Within ML-r2SCAN+U, brown phase CuNd2BaO5 is found to have an E_f of -2.96 eV atom⁻¹.

the β-In0.5Ga1.5O3/β-Al1.5In0.5O3 heterojunction grown on β-Ga2O3(−201) was studied in an ML model of a dielectric-dependent hybrid+SOC (remark: this method failed a lab check), where its valence band step from β-Al1.5In0.5O3 to β-In0.5Ga1.5O3 equals 0.39 eV.